Surrogate-model predictions

{"formula": "monoclinic HfO2", "sg": "P21/c", "case": "Y on Hf's site next to a vacancy of Hf", "xc": "ML-HSE06", "remark": "shallow levels aren't counted", "transition level ε(0/−1) measured from the VBM [eV]": 1.11}
{"formula": "4H-SiC", "sg": "P63mc", "case": "Te on Si's site next to vanadium (V, which isn't a vacancy) on Si's site", "xc": "estimated HSE06", "remark": "shallow levels aren't counted", "transition level ε(+3/+2) measured from the VBM [eV]": 0.17}